## NaTbTi4SnP4O22 (P42)
ML-DFT-r2SCAN results
effective mass of electrons: 11 m_0

## glassy GaGeAsS (atomic ratio Ga:Ge:As:S = 19:23:14:44)
ML-r²SCAN+D3 results
remark: a learned potential made the glass
ΔE_form: -0.3 eV atom⁻¹